Estimates, from a fitted model

Columns: ML-estimated thermal conductivity [W/(m K)]; ML-estimated Debye temperature [K]
BaLi₂NiO₈P₂: 2.91, 496
Mg₂Ge₀.₇₉Si₀.₂₁: 3.90, 495
scandium lead tungsten oxide ScPb₂WO₆: 1.80, 308
gallium selenide Ga₄Se₃: 1.58, 254
strontium hafnium telluride SrHfTe₃: 0.68, 181
S2Sn0.69Si0.31: 2.18, 222
GaSiTe₃: 1.06, 184
RuSbTi: 11.7, 298
Pr0.7Y0.3Sb: 7.7, 239
copper cobalt tin sulfide CuCo₀.₂₁Sn₁.₇₉S₄: 1.27, 274
Ba₃Cl₈PV: 0.62, 202
Rb6VTa3Se26P9: 0.70, 148
In-Pt compound In₃Pt: 14.2, 213
Nd₅Ge₀.₂Si₁.₈Sb₂: 1.13, 246
calcium samarium aluminum oxide Ca₄SmAl₃O₁₀: 1.93, 552
DyErLuO₁₄Si₄Y: 3.41, 495
BO₄V: 10.8, 460
cesium gadolinium iodide Cs₃Gd₂I₉: 0.438, 110
tetragonal AsInOSe₂ (P4/nmm, tetragonal): 1.25, 194
MnSi2: 10.3, 729
Nb-Co-Ir compound NbCoIr: 15.5, 384
Cs0.9Rb0.1AgO (I-4m2): 0.86, 140
cadmium yttrium molybdenum sulfide CdY₂MoS₇: 1.22, 264
NaCaAs: 2.60, 328
Br₆I₃PbRb₄Tm: 0.303, 118
tetragonal AgLaOSe (P4/nmm, tetragonal): 1.76, 254
Ag3SnAs7: 0.96, 227